ML estimates for possibly hypothetical materials (not first-principles results)

| formula | symmetry | system | theory | remark | result |
|---|---|---|---|---|---|
| RbLiO | I4/mmm, No. 139 | - | ML-r2SCAN | - | shear modulus 15 GPa |
| Sc$_2$SiO$_5$ (010) surface | Cmc2$_1$, No. 36 | - | an ML model of the study of adsorption in HSE06 (starting from r2SCAN's structures) | - | adsorption energy of H by HSE06 1.2 eV |
| ZrGe on AlGaN2(0001) | - | - | ML-r2SCAN with HSE06 band edges | this method failed a lab check | electron barrier 1.7 eV |
| BaRaNpMnO$_6$ (10$\bar{2}$) surface | P2$_1$/m, No. 11 | - | ML-r2SCAN+U+rVV10 | - | surface energy 1.0 J/m² |
| MgCdSe2 | Cm | (001) surface | ML-r2SCAN+rVV10 | - | surface energy 0.6 J/m² |
| Ca$_2$NiMoO$_6$ | P2$_1$/c, No. 14 | - | ML-r2SCAN | without LO-TO splitting | top optical phonon 794 cm⁻¹ |
| Mg$_2$GeB$_2$S$_6$ | P$\bar{1}$, No. 2 | - | ML-r2SCAN+rVV10 | - | mean linear thermal expansion at 300 K 15 ppm/K |
| I$\bar{4}$3d Cu$_{15}$Si$_4$(110) with a Cmcm HfSi$_2$(001) overlayer | - | - | ML-r2SCAN+rVV10 | this method failed a lab check | work of separation 2.9 J/m² |